{"compound": "Ra2Hg3Au2Se2F10", "space_group": "Imm2", "method": "ML-DFT-PBEsol", "bulk modulus [GPa]": 40.8}